MnCo2Ca3 (Cmmm, no. 65)
functional: ML-DFT (r2SCAN)
shear modulus G: 21.4 GPa

Sr3Hf5C5S3 (P4/mmm, no. 123)
functional: ML-DFT (r2SCAN)
shear modulus G: 83 GPa

BaZr3Ta2Ga5Pd2 (R-3m, no. 166)
functional: ML-DFT (PBEsol)
shear modulus G: 52 GPa

Mg3AgGa4 (Immm, no. 71)
functional: ML-DFT (r2SCAN)
shear modulus G: 21.6 GPa

La10Zn6O21 (R3m, no. 160)
functional: ML-r²SCAN+U
shear modulus G: 40.9 GPa

ThRu4As10P2 (C2/m, no. 12)
functional: ML-DFT (r2SCAN)
shear modulus G: 102 GPa

CrTl4Se3 (I4/mmm, no. 139)
functional: ML-r²SCAN+rVV10
shear modulus G: 16.6 GPa

SrYSc4Ge2Si2S2 (P4/mmm)
functional: ML-DFT (r2SCAN)
shear modulus G: 53 GPa

ordered Y3AuTe0.5Se1.5 (C2/m, no. 12)
functional: ML-r²SCAN+rVV10
shear modulus G: 36.3 GPa

Rb2ZrSi3O9 (Pm, no. 6)
functional: ML-r²SCAN+rVV10
shear modulus G: 40.3 GPa

Rh2Ga2Al3 (C2/m, no. 12)
functional: ML-DFT (r2SCAN)
shear modulus G: 63 GPa

AgBeAlO3 (P3m1, no. 156)
functional: ML-DFT (r2SCAN)
shear modulus G: 83 GPa

Sb2ZnAl (Fm-3m)
functional: ML-DFT (r2SCAN)
shear modulus G: 13.0 GPa

RhAsSe4 (P-3)
functional: ML-r²SCAN+rVV10
shear modulus G: 21.8 GPa

GaSn6Pt4Rh4 (P4/mmm, no. 123)
functional: ML-DFT (r2SCAN)
shear modulus G: 41.7 GPa

CsPaSb2 (R-3m, no. 166)
functional: ML-r²SCAN+rVV10
shear modulus G: 16.5 GPa

LaY3P4 (C2/c, no. 15)
functional: ML-DFT (r2SCAN)
shear modulus G: 59 GPa

CuInSb2S5 (Cmc2_1, no. 36)
functional: ML-r²SCAN+rVV10
shear modulus G: 19.8 GPa

Pb5Ti6SnS18 (Pmm2, no. 25)
functional: ML-r²SCAN+rVV10
shear modulus G: 23.1 GPa

Mg4ZrP4 (P-3m1, no. 164)
functional: ML-DFT (r2SCAN)
shear modulus G: 33.9 GPa

Nd3Dy2Te10 (C2/m, no. 12)
functional: ML-r²SCAN+rVV10
shear modulus G: 25.4 GPa

ordered Li2ZnSn0.5Ge0.5Te4 (P1, no. 1)
functional: ML-DFT (r2SCAN)
shear modulus G: 12.7 GPa

CdInF5 (Cmcm, no. 63)
functional: ML-DFT (r2SCAN)
shear modulus G: 27.3 GPa

InCuCrS3 (P2_1/m, no. 11)
functional: ML-DFT (r2SCAN)
shear modulus G: 25.4 GPa